# Properties predicted by machine learning for possibly hypothetical materials (not calculations)

At the ML-r2SCAN+rVV10 level, amorphous Bi46Ta29Pt18Nb7 oxide (remark: a learned potential made the glass) shows a formation energy of -2.09 eV/atom. According to ML-r2SCAN+rVV10, In0.58Sn0.29Ti0.13O1.71 glass (remark: a learned potential made the glass) has a formation energy of -1.99 eV/atom. At the ML-r2SCAN+rVV10 level, N-H-B-Si glass (31 at.% H, 17 at.% B and 14 at.% Si, balance N, 2.616 g/cm3) (remark: a learned potential made the glass) shows a formation energy of -0.68 eV/atom. At the ML-r2SCAN+rVV10 level, amorphous Sb28Ge17Se55 (remark: a learned potential made the glass) shows a formation energy of -0.15 eV/atom. According to ML-r2SCAN+rVV10, Ge0.2Te0.22Se0.24S0.34 glass (remark: a learned potential made the glass) has a formation energy of -0.12 eV/atom. According to ML-r2SCAN+rVV10, amorphous Hf84Ta11Al5 oxide (remark: a learned potential made the glass) has a formation energy of -3.64 eV/atom. At the ML-r2SCAN+rVV10 level, non-crystalline Pb0.72As0.28 (remark: a learned potential made the glass) shows a formation energy of -0.01 eV/atom. At the ML-r2SCAN level, non-crystalline Ni0.57Al0.13B0.3 (remark: a learned potential made the glass) shows a formation energy of -0.25 eV/atom.